| crystal | method | remark | W_sep [J/m^2] |
|---|---|---|---|
| film of delafossite CuCrO₂(11̄02) on rhombohedral RbLuS₂(101̄4) | ML-r2SCAN+rVV10 | this method failed a lab check | 0.86 |